Learned estimates of DFT results for materials that may not exist:

compound  space group  system  method  vacuum work function [eV]
yttrium gold hydride Y₃AuH₃  Pm3̄n  (211) surface plane  ML-r2SCAN  2.94